Machine-learning estimates, not calculations

* tetragonal Ta₂Ni(110)/hexagonal Ho(10-10) junction: surrogate r²SCAN+rVV10 interface separation energy 3.9 J m⁻²
* hexagonal NbSe₂(0001)/cubic CuI(110) junction: surrogate r²SCAN+rVV10 (remark: this method failed a lab check: work of separation) interface separation energy 0.4 J m⁻²
* P63/mmc Mg(10-11) on Pm-3m Cu3Au(100): surrogate r²SCAN+rVV10 interface separation energy 2.5 J m⁻²
* Fm-3m Pd(111) on I4/mcm Ta2Si(101): surrogate r²SCAN+rVV10 interface separation energy 4.8 J m⁻²
* cubic CoSi₂(110)/orthorhombic ZrGe₂(001) junction: surrogate r²SCAN+rVV10 interface separation energy 2.5 J m⁻²
* rhombohedral As(0001)/hexagonal Ta₂AlC(0001) junction: surrogate r²SCAN+rVV10 interface separation energy 2.4 J m⁻²
* orthorhombic ScGe(111)/tetragonal NbP(001) junction: surrogate r²SCAN+rVV10 interface separation energy 3.3 J m⁻²
* cubic SmRh(111)/orthorhombic Ti₃B₄(001) junction: surrogate r²SCAN+rVV10 interface separation energy 3.4 J m⁻²